Surrogate-model predictions

[ML-predicted r²SCAN+rVV10] film of cubic TaN (100) on NaCl (110) (remark: this method failed a lab check: work of separation): work of separation = 0.47 J/m2
[ML-predicted r²SCAN+rVV10] interface between Ta (110) and TaN-ended ε-TaN-type TaN (0001) (remark: this method has passed no lab check, and failed one on pairs that react): work of separation = 4.36 J/m2
[ML-predicted r²SCAN+rVV10] film of Hf2Ge (211) on BeO (11-20) (remark: this method failed a lab check: work of separation): work of separation = 0.78 J/m2
[ML-predicted r²SCAN+rVV10] film of hexagonal Co (10-11) on BaMg2Bi2 (10-11) (remark: this method failed a lab check: work of separation): work of separation = 1.5 J/m2
[ML-predicted r²SCAN+rVV10] film of NbGe2 (10-10) on LaGa2 (10-11): work of separation = 2.2 J/m2
[ML-predicted r²SCAN+rVV10] film of Ir2Si (001) on SrPd2 (100): work of separation = 2.78 J/m2
[ML-predicted r²SCAN+rVV10] film of ScNi2 (110) on SrPd5 (0001): work of separation = 4.35 J/m2
[ML-predicted r²SCAN+rVV10] film of YAg (111) on LaNi2 (111): work of separation = 2.66 J/m2
[ML-predicted r²SCAN+rVV10] film of ErMg (110) on ZrPtGe (001): work of separation = 3.26 J/m2
[ML-predicted r²SCAN+rVV10] film of V (111) on GaGeTe (0001) (remark: this method failed a lab check: work of separation): work of separation = 1.81 J/m2
[ML-predicted r²SCAN+rVV10] film of TiO2 (110) [P42/mnm] on Ta2O5 (100): work of separation = 0.99 J/m2
[ML-predicted r²SCAN+rVV10] film of GaP (100) on SrZnF4 (001): work of separation = 1.06 J/m2
[ML-predicted r²SCAN+rVV10] film of Au (110) on Th3P4 (110) (remark: this method failed a lab check: work of separation): work of separation = 2.07 J/m2
[ML-predicted r²SCAN+rVV10] Pnnm NiSb2(101) on P6/mmm CoSn(0001): work of separation = 2.31 J/m2
[ML-predicted r²SCAN+rVV10] film of Rh (110) on InTaO4 (110) (remark: this method failed a lab check: work of separation): work of separation = 1.63 J/m2
[ML-predicted r²SCAN+rVV10] Fd-3m ZnAl2O4(100) on Pa-3 RuS2(100): work of separation = 1.77 J/m2